crystal, symmetry, system, theory, remark, result
"TiB2 on Si(111), with segregated Pt", -, -, ML-r2SCAN with HSE06 band edges, this method failed a lab check, Schottky barrier height for electrons 0.58 eV
La3In2Al, P-3m1, -, ML-DFT-r2SCAN, -, K_0 51.1 GPa
MnGaAl14, P-3, "interchange of one Ga atom and one Mn atom, charge: 0", ML-DFT-r2SCAN, -, energy required to interchange two atoms on nearby lattice sites 0.73 eV
Hf2Fe6GeO15, Cmcm, -, ML-DFT-HSE06, -, optical dielectric constant 4.73
NaTaO3(120)–Sb(0001) interface, -, -, ML-r2SCAN+rVV10 with HSE06 band edges, -, Schottky barrier height for electrons 0.35 eV
CsSn2F6, C2, -, ML-DFT-r2SCAN, -, formation energy -2.63 eV per atom
Ti8Th2N(1 1 0) surface, C2/m, -, ML-DFT-r2SCAN, -, WF 3.27 eV
LiMn2VS4, Cc, 300 K, ML-r2SCAN+rVV10, -, monoisotopic lattice thermal conductivity 3.6 W m-1 K-1